These calculated values have been blurred a little, so none is exact

{"compound": "ferroelectric orthorhombic HfO2", "system": "C–C defect pair (C(O)–C(O))", "method": "approximate HSE", "remark": "a level of C_O–C_O may be missing", "transition level above valence band (-2/-4) [eV]": 5.7}